# ML-estimated specific resistance of CaNi2P4: 100 μΩ·cm